1. AlGa<sub>2</sub>Si<sub>4</sub>Ge<sub>8</sub>As<sub>3</sub> (Pmn2<sub>1</sub>), antisite As on the Si sublattice (As<sub>Si</sub>), growth conditions most conducive to defect formation: ML-r²SCAN+rVV10 with HSE06 band edges (remark: further charges may be stable) ΔH<sub>f</sub> (E<sub>F</sub> = E<sub>VBM</sub> + E<sub>g</sub>/2) 0.62 eV
2. MgSb<sub>2</sub>Se<sub>2</sub>S<sub>2</sub> (P6<sub>3</sub>mc): ML-r²SCAN+rVV10 directionally averaged lattice thermal conductivity κ<sub>l</sub> at 300 K for a monoisotopic composition (Peierls–Boltzmann equation, r2SCAN) 1.97 W/mK
3. La<sub>x</sub>Bi<sub>1−x</sub>LuO<sub>3</sub> (x = 0.5)/SrHf<sub>x</sub>Sn<sub>1−x</sub>O<sub>3</sub> (x = 0.75) heterojunction on NaNbO<sub>3</sub>(001): an ML model of a dielectric-dependent hybrid+SOC (remark: this method failed a lab check) valence band discontinuity ΔE<sub>v</sub> (positive if higher in the first layer) 1.58 eV
4. glassy Ge<sub>34</sub>As<sub>30</sub>S<sub>36</sub> (at.%): ML-r²SCAN+rVV10 (remark: a learned potential made the glass) energy of formation -0.08 eV atom⁻¹